Machine-learning estimates, not calculations

Q: What does estimated HSE06 give for a nearest-neighbor pair of a Cu_i interstitial and a cadmium atom occupying a zinc site in wurtzite ZnO (remark: shallow levels aren't counted)?
A: The transition level above valence band (+2/+1) is 0.92 eV.

Q: What does ML-predicted HSE06 give for Hf replacing an Al atom next to a S_O substitution in α-Al2O3 (remark: shallow levels aren't counted)?
A: The thermodynamic charge transition level (+5/+3) from the valence band is 0.2 eV.

Task: estimate the surrogate HSE06 result for Ca on Sn's site next to interstitial Mn in rutile SnO2 (remark: shallow levels aren't counted).
Answer: ε(+2/+1) − E_V 1.05 eV

Task: estimate the ML-estimated HSE06 result for a complex of C at an interstitial site and vanadium at an interstitial site in monoclinic HfO₂ [P2₁/c, No. 14] (remark: shallow levels aren't counted).
Answer: (3+/2+) defect level above the top of the valence band 2.41 eV

Task: estimate the ML-HSE06 result for a nearest-neighbor pair of a Cu_i interstitial and La in place of one Ga atom in wurtzite GaN (remark: shallow levels aren't counted).
Answer: location of ε(+1/-1) above the valence band edge 3.09 eV

Q: What does ML-predicted HSE06 give for the nearest-neighbour configuration of one Mg atom in place of a host B atom and Hf at a site normally held by B in cubic BN (remark: shallow levels aren't counted)?
A: The transition level above valence band (0/-1) is 5.47 eV.

Q: What does ML-predicted HSE06 give for a Ge_i interstitial beside a W_Ge substitution in quartz-type GeO2 (remark: shallow levels aren't counted)?
A: The energy of the 0/-1 transition above the valence band top is 5.2 eV.

Task: estimate the estimated HSE06 result for the Zr_Si-Be_i pair in alpha-quartz SiO2 [P3221] (remark: shallow levels aren't counted).
Answer: ε(0/-1) above the valence band maximum 7.52 eV

Task: estimate the ML-predicted HSE06 result for one W atom in place of a host Zr atom paired with Ta substituting for Zr at nearest-neighbour distance in baddeleyite (ZrO2) (remark: shallow levels aren't counted).
Answer: position of the 0/-1 level above the VBM 4.77 eV

Q: What does surrogate HSE06 give for a complex of an extra Cr atom between lattice sites and one H atom in an interstitial position at nearest-neighbour separation in β-Ga2O3 (remark: shallow levels aren't counted)?
A: The transition level above valence band (+3/+2) is 2.48 eV.

Task: estimate the ML-estimated HSE06 result for a vacancy on the Si sublattice adjacent to the Ti-on-Si substitution in diamond cubic Si [Fd-3m] (remark: shallow levels aren't counted).
Answer: (+1/0) level measured from the valence band maximum 0.17 eV

Q: What does ML-predicted HSE06 give for the nearest-neighbour configuration of one Sc atom in place of a host Cd atom and C occupying one Te site in zinc-blende CdTe (remark: shallow levels aren't counted)?
A: The transition level for +1/-1 relative to the VBM is 0.2 eV.

Task: estimate the ML-HSE06 result for O at a S site paired with interstitial C in zinc-blende ZnS [F-43m] (remark: shallow levels aren't counted).
Answer: energy of the -1/-2 transition above the valence band top 2.78 eV

Q: What does ML-estimated HSE06 give for Sc on the Zr site next to a V_Zr vacancy in HfZrO4 [Pc] (an ordered alloy) (remark: shallow levels aren't counted)?
A: The -1/-2 level, VBM-referenced is 1.79 eV.

Q: What does ML-HSE06 give for Hf on La's site next to Ti on La's site in hexagonal La2O3 [P-3m1] (remark: shallow levels aren't counted)?
A: The ε(0/-1) above the valence band maximum is 4.9 eV.

Task: estimate the ML-predicted HSE06 result for substitutional B on the Mg sublattice next to a Mg interstitial in rock-salt MgO (remark: shallow levels aren't counted).
Answer: +1/0 charge-state transition energy above the VBM 5.54 eV